Machine-learning estimates, not calculations

ZrO2 in P21/c, interstitial Co with charge +2, monoclinic by ML-predicted HSE06 -> diffusion barrier 3.11 eV
θ-Al2O3 in C2/m, Mn occupying one Al site and a single Li atom replacing Al on neighbouring sites by ML-estimated HSE06 -> binding energy of the complex formed via Li_Al(-2) + Mn_Al(0) → Li_Al–Mn_Al(-2) 0.25 eV
Si3N4, Se on the N site paired with a N vacancy with charge +2, β-phase by ML-estimated r2SCAN -> migration enthalpy 5.07 eV
MgO in Fm-3m, vacancy-assisted As on O sites (with V_O) [-1], rock-salt by surrogate HSE06 -> activation energy for migration 4.84 eV